Estimated by a model fitted to DFT

| Crystal | Space group | System | Theory | Result |
|---|---|---|---|---|
| wurtzite GaN | - | Li–K complex (Li_i–K_Ga) | estimated HSE06 | binding energy (positive if they attract) (Fermi level at the valence band's top) 0.15 eV |
| monoclinic ZrO2 | - | In–Ba complex (In_Zr–Ba_Zr) | estimated HSE06 | binding energy (positive if they attract) (Ba_Zr(0) + In_Zr(-1) → Ba_Zr–In_Zr(-1)) 0.82 eV |
| low quartz (SiO2) | - | Cu–Br complex (Cu_i–Br_O) | estimated HSE06 | binding energy (positive if they attract) (Br_O(-1) + Cu_i(+1) → Br_O–Cu_i(0)) 2.49 eV |
| rutile GeO2 | - | K–C complex (K_Ge–C_Ge) | ML-predicted HSE06 | binding energy (positive if they attract) (Fermi level at mid-gap) 1.42 eV |
| wurtzite BeO | - | Mg–C complex (Mg_Be–C_Be) | ML-estimated HSE06 | binding energy (positive if they attract) (C_Be(-4) + Mg_Be(0) → C_Be–Mg_Be(-4)) 1.41 eV |
| zinc-blende SiC | - | Na–Te complex (Na_i–Te_Si) | estimated HSE06 | binding energy (positive if they attract) (Fermi level at mid-gap) -0.95 eV |
| zinc-blende GaAs | F-43m | O–Te complex (O_i–Te_As) | surrogate HSE06 | binding energy (positive if they attract) (Fermi level at mid-gap) 0.05 eV |
| zircon-type HfSiO4 | - | Sr–Se complex (Sr_Si–Se_O) | ML-HSE06 | binding energy (positive if they attract) (between neutral defects) 2.89 eV |